Compound  Symmetry  Functional  Result
orthorhombic Fe11Al2Ti2Si2  Pma2  ML-r2SCAN  shear modulus 86 GPa
Ti2Ta2N5  C2/m  ML-r2SCAN  bulk modulus 274 GPa